WB (001) [I4₁/amd]/BaZrO₃ (100) [Pm3̄m] interface; ML-r²SCAN+rVV10 with HSE06 band edges (remark: this method failed a lab check); electron injection barrier 1.65 eV
NiSi₂ (111) [Fm3̄m]/Ba₃P₁₄ (010) [P2₁/c] interface; ML-r²SCAN+rVV10 with HSE06 band edges (remark: this method failed a lab check); electron injection barrier 0.85 eV
VNi₃ (101) [I4/mmm]/CaGeN₂ (110) [I4̄2d] interface; ML-r²SCAN+rVV10 with HSE06 band edges (remark: this method failed a lab check); electron injection barrier 1.64 eV
Au (110) [Fm3̄m]/SbI₃ (0001) [R3̄] interface; ML-r²SCAN+rVV10 with HSE06 band edges (remark: this method failed a lab check); electron injection barrier 0.29 eV
C2/m Ni3Sn4(100) on Fm-3m MgO(100); ML-r²SCAN+rVV10 with HSE06 band edges (remark: this method failed a lab check); electron injection barrier 3.10 eV
P6/mmm NbAu2(10-11) on P4/nmm PbClF(001), fit 2; ML-r²SCAN+rVV10 with HSE06 band edges (remark: this method failed a lab check); electron injection barrier 0.79 eV
NbRu (111) [P4/mmm]/AlGaAs₂ (001) [P4̄m2] [zincblende (100)] interface; ML-r²SCAN+rVV10 with HSE06 band edges (remark: this method failed a lab check); electron injection barrier 0.93 eV
Fm-3m TiN(100) on P61 In2Se3(10-10); ML-r²SCAN+rVV10 with HSE06 band edges (remark: this method failed a lab check); electron injection barrier 0.35 eV
MoB (001) [I4₁/amd]/Bi₂O₂Te (112) [I4/mmm] interface; ML-r²SCAN+rVV10 with HSE06 band edges (remark: this method failed a lab check); electron injection barrier -0.47 eV
YNi₂ (100) [Fd3̄m]/AlGaN₂ (010) [Pmc2₁] [wurtzite (10-10)] interface; ML-r²SCAN+rVV10 with HSE06 band edges (remark: this method failed a lab check); electron injection barrier 1.95 eV
NbIr (101) [P4/mmm]/RbSmS₂ (101̄4) [R3̄m] interface; ML-r²SCAN+rVV10 with HSE06 band edges (remark: this method failed a lab check; 4f levels left out); electron injection barrier 0.49 eV
TiAl₃ (101) [I4/mmm]/CaMg₂Sb₂ (0001) [P3̄m1] interface, coincidence cell 2; ML-r²SCAN+rVV10 with HSE06 band edges (remark: this method failed a lab check); electron injection barrier 0.48 eV
Y₂C (101̄4) [R3̄m]/TlF (001) [Pbcm] interface; ML-r²SCAN+rVV10 with HSE06 band edges (remark: this method failed a lab check); electron injection barrier 0.41 eV
P63/mmc Pm(0001) on P42/nmc Zn3P2(001); ML-r²SCAN+rVV10 with HSE06 band edges (remark: this method failed a lab check; 4f levels left out); electron injection barrier 0.72 eV
IrGe (011) [Pnma]/CrN (100) [Fm3̄m] interface; ML-r²SCAN+rVV10 with HSE06 band edges (remark: this method failed a lab check); electron injection barrier 0.47 eV
Al (110) [Fm3̄m]/KErS₂ (0001) [R3̄m] interface; ML-r²SCAN+rVV10 with HSE06 band edges (remark: this method failed a lab check; 4f levels left out); electron injection barrier 2.97 eV
Pt₃Te₄ (0001) [R3̄m]/Rb₃AuO (110) [Pm3̄m] interface; ML-r²SCAN+rVV10 with HSE06 band edges (remark: this method failed a lab check); electron injection barrier 0.72 eV
P-6m2 MoC(10-10) on Fm-3m CsF(110); ML-r²SCAN+rVV10 with HSE06 band edges (remark: this method failed a lab check); electron injection barrier 4.85 eV
Rh (100) [Fm3̄m]/CoO (100) [Fm3̄m] interface; ML-r²SCAN+rVV10 with HSE06 band edges (remark: this method failed a lab check); electron injection barrier 2.25 eV
Pm-3m HfRu(100) on Pc Ag2ZnSiO4(010); ML-r²SCAN+rVV10 with HSE06 band edges (remark: this method failed a lab check); electron injection barrier 0.09 eV
NbSb₂ (101̄) [C2/m]/C (110) [Fd3̄m] interface, coincidence cell 3; ML-r²SCAN+rVV10 with HSE06 band edges (remark: this method failed a lab check); electron injection barrier 4.09 eV
P63/mmc MnAs(10-11) on R-3m Al4C3(0001); ML-r²SCAN+rVV10 with HSE06 band edges (remark: this method failed a lab check); electron injection barrier 0.65 eV
Pt (111) [Fm3̄m]/Ge₂ON₂ (010) [Cmc2₁] interface; ML-r²SCAN+rVV10 with HSE06 band edges (remark: this method failed a lab check); electron injection barrier 2.43 eV
CoSn₂ (100) [I4/mcm]/Cu₂CdGeTe₄ (001) [I4̄2m] interface; ML-r²SCAN+rVV10 with HSE06 band edges (remark: this method failed a lab check); electron injection barrier 0.17 eV